Predictions of a model fitted to DFT for known or invented materials (not simulated directly):

When LaIr5 on β-Ga2O3(100) is calculated with ML-r2SCAN with HSE06 band edges (remark: this method failed a lab check), the Schottky barrier to the conduction band is 0.36 eV.

We ran ML-r2SCAN with HSE06 band edges on Au3Zn/Si(001) (remark: this method failed a lab check) and found that its Schottky barrier to the conduction band is 0.67 eV.

We ran ML-r2SCAN with HSE06 band edges on Hf2Ga on β-Ga2O3(-201) (remark: this method failed a lab check) and found that its Schottky barrier to the conduction band is -0.28 eV.

When ZrRh3/InAlAs2(001) is calculated with ML-r2SCAN with HSE06 band edges (remark: this method failed a lab check), the Schottky barrier to the conduction band is 0.58 eV.

We ran ML-r2SCAN with HSE06 band edges on YGe/GaAs(001) (remark: this method failed a lab check) and found that its Schottky barrier to the conduction band is 0.37 eV.

When Na/GaN(10-10) is calculated with ML-r2SCAN with HSE06 band edges (remark: this method failed a lab check), the Schottky barrier to the conduction band is 0.99 eV.

We ran ML-r2SCAN with HSE06 band edges on PdGe on GaN(10-10) (remark: this method failed a lab check) and found that its Schottky barrier to the conduction band is 1.18 eV.

When MoNi4/Ge(111) is calculated with ML-r2SCAN with HSE06 band edges (remark: this method failed a lab check), the Schottky barrier to the conduction band is 0.62 eV.

We ran ML-r2SCAN with HSE06 band edges on Sm/ZnO(000-1) (remark: this method failed a lab check; 4f levels left out) and found that its Schottky barrier to the conduction band is -0.14 eV.

We ran ML-r2SCAN with HSE06 band edges on Nb3Ga2/AlP(001) (remark: this method failed a lab check) and found that its Schottky barrier to the conduction band is 0.59 eV.

We ran ML-r2SCAN with HSE06 band edges on Co2P/diamond(111) (remark: this method failed a lab check) and found that its Schottky barrier to the conduction band is 4.30 eV.

We ran ML-r2SCAN with HSE06 band edges on Y5Ge3/GaP(001) (remark: this method failed a lab check) and found that its Schottky barrier to the conduction band is 0.85 eV.

We ran ML-r2SCAN with HSE06 band edges on TiNi on Ge(001) (remark: this method failed a lab check) and found that its Schottky barrier to the conduction band is 0.43 eV.

We ran ML-r2SCAN with HSE06 band edges on Cu3Se2 on AlSb(110) (remark: this method failed a lab check) and found that its Schottky barrier to the conduction band is 1.11 eV.

We ran ML-r2SCAN with HSE06 band edges on BaSi/GaN(000-1) (remark: this method failed a lab check) and found that its Schottky barrier to the conduction band is 1.29 eV.

We ran ML-r2SCAN with HSE06 band edges on ZrNi2Si2/c-BN(110) (remark: this method failed a lab check) and found that its Schottky barrier to the conduction band is 2.84 eV.